Estimated by a model fitted to DFT

When a hexagonal ZrB<sub>2</sub>(10-11)/bcc W(100) stack is calculated with surrogate r2SCAN+rVV10, the work of separation (WoS) is 4.82 J m⁻². When a bcc Cs(100)/cubic HfO<sub>2</sub>(111) stack is calculated with surrogate r2SCAN+rVV10 (remark: this method failed a lab check: work of separation), the work of separation (WoS) is 0.63 J m⁻². When a monoclinic TiO(20-1)/tetragonal MoSi<sub>2</sub>(001) stack is calculated with surrogate r2SCAN+rVV10, the work of separation (WoS) is 2.61 J m⁻². When Sr(001) on HfSiO4(101) (zircon structure) is calculated with surrogate r2SCAN+rVV10 (remark: this method failed a lab check: a work of adhesion's change between two substrates), the interfacial cleavage energy is 1.43 J m⁻². We ran surrogate r2SCAN+rVV10 on a MAX-phase Zr<sub>2</sub>InN(0001)/cubic Rb<sub>2</sub>S(111) stack (remark: this method failed a lab check: work of separation) and found that its work of separation (WoS) is 0.36 J m⁻². We ran surrogate r2SCAN+rVV10 on Cr(110) on SrSnO3(001) (orthorhombic perovskite structure) (remark: this method failed a lab check: a work of adhesion's change between two substrates) and found that its interfacial cleavage energy is 3.46 J m⁻². We ran surrogate r2SCAN+rVV10 on a half-Heusler LiZnN(100)/cubic BaTe(100) stack and found that its work of separation (WoS) is 0.74 J m⁻². We ran surrogate r2SCAN+rVV10 on an orthorhombic Sr<sub>2</sub>Ge(010)/cubic Li<sub>2</sub>Te(111) stack and found that its work of separation (WoS) is 0.71 J m⁻². We ran surrogate r2SCAN+rVV10 on Pnma SrZnO2(001) on I4/mmm Bi2O2Te(112) and found that its work of separation (WoS) is 1.33 J m⁻². When a cubic Pd<sub>3</sub>Sn(110)/orthorhombic SrRuO<sub>3</sub>(010) stack is calculated with surrogate r2SCAN+rVV10, the work of separation (WoS) is 2.13 J m⁻². We ran surrogate r2SCAN+rVV10 on a tetragonal Mn<sub>2</sub>Au(110)/trigonal SrMg<sub>2</sub>Sb<sub>2</sub>(0001) stack (remark: this method failed a lab check: work of separation) and found that its work of separation (WoS) is 1.31 J m⁻². When a tetragonal ZrSiS(001)/cubic V<sub>3</sub>Sb(110) stack is calculated with surrogate r2SCAN+rVV10, the work of separation (WoS) is 2.67 J m⁻². When a cubic La(111)/cubic LaB<sub>6</sub>(111) stack is calculated with surrogate r2SCAN+rVV10, the work of separation (WoS) is 2.13 J m⁻². When a tetragonal ZrAl<sub>3</sub>(001)/hexagonal Sc<sub>5</sub>Si<sub>3</sub>(10-10) stack is calculated with surrogate r2SCAN+rVV10, the work of separation (WoS) is 2.54 J m⁻². We ran surrogate r2SCAN+rVV10 on a cubic TiW(100) [bcc (100)]/trigonal ZrS<sub>2</sub>(0001) stack (remark: this method failed a lab check: work of separation) and found that its work of separation (WoS) is 2.41 J m⁻². We ran surrogate r2SCAN+rVV10 on an orthorhombic Ag<sub>3</sub>Sn(001)/tetragonal WB(001) stack and found that its work of separation (WoS) is 2.07 J m⁻². We ran surrogate r2SCAN+rVV10 on an orthorhombic Gd<sub>3</sub>GaO<sub>6</sub>(110)/cubic LiBr(100) stack and found that its work of separation (WoS) is 0.53 J m⁻². We ran surrogate r2SCAN+rVV10 on a monoclinic Pt<sub>3</sub>Si(11-1)/GaSe(0001) [P6<sub>3</sub>/mmc] stack (remark: this method failed a lab check: work of separation) and found that its work of separation (WoS) is 0.77 J m⁻². We ran surrogate r2SCAN+rVV10 on R-3m Ti8C5(01-12) on Pm-3m TiRe(100) and found that its work of separation (WoS) is 6.44 J m⁻². We ran surrogate r2SCAN+rVV10 on a trigonal CaI<sub>2</sub>(0001)/cubic SrTiO<sub>3</sub>(100) stack and found that its work of separation (WoS) is 0.29 J m⁻². We ran surrogate r2SCAN+rVV10 on a cubic TiIr<sub>3</sub>(110)/perovskite CaSnO<sub>3</sub>(010) stack (remark: this method failed a lab check: work of separation) and found that its work of separation (WoS) is 2.91 J m⁻². We ran surrogate r2SCAN+rVV10 on a cubic CoGa(110)/MAX-phase Ti<sub>2</sub>AlN(0001) stack and found that its work of separation (WoS) is 4.67 J m⁻². We ran surrogate r2SCAN+rVV10 on C2/m Hf2Te(100) on R-3m NaLuS2(0001) (remark: this method failed a lab check: work of separation) and found that its work of separation (WoS) is 0.5 J m⁻². We ran surrogate r2SCAN+rVV10 on a cubic ScB<sub>12</sub>(110)/β-PbF<sub>2</sub>(110) stack (remark: this method failed a lab check: work of separation) and found that its work of separation (WoS) is 1.43 J m⁻². We ran surrogate r2SCAN+rVV10 on Ca(001) deposited on MoB(110) (remark: this method has passed no lab check, and failed one on pairs that react) and found that its interfacial cleavage energy is 2.3 J m⁻². We ran surrogate r2SCAN+rVV10 on CuAu(101) deposited on Mo<sub>5</sub>Si<sub>3</sub>(101) (remark: this method has passed no lab check, and failed one on pairs that react) and found that its interfacial cleavage energy is 3.07 J m⁻². We ran surrogate r2SCAN+rVV10 on Ta(110) deposited on SnO(001) (remark: this method failed a lab check: a work of adhesion's change between two substrates) and found that its interfacial cleavage energy is 1.62 J m⁻². When a monoclinic Pd<sub>7</sub>Se<sub>2</sub>(001)/orthorhombic Rh<sub>2</sub>O<sub>3</sub>(100) stack is calculated with surrogate r2SCAN+rVV10 (remark: this method failed a lab check: work of separation), the work of separation (WoS) is 1.84 J m⁻². We ran surrogate r2SCAN+rVV10 on a B2 ErMg(111)/L12 NbIr<sub>3</sub>(100) stack and found that its work of separation (WoS) is 4.47 J m⁻². We ran surrogate r2SCAN+rVV10 on a cubic LaMg(100)/NiAs-type RhTe(10-11) stack and found that its work of separation (WoS) is 3.48 J m⁻². We ran surrogate r2SCAN+rVV10 on a trigonal ZrTe<sub>2</sub>(0001)/monoclinic ZnWO<sub>4</sub>(110) stack (remark: this method failed a lab check: work of separation) and found that its work of separation (WoS) is 0.33 J m⁻². When Fm-3m Pd(110) on P-62m TaN(10-11) is calculated with surrogate r2SCAN+rVV10, the work of separation (WoS) is 3.53 J m⁻².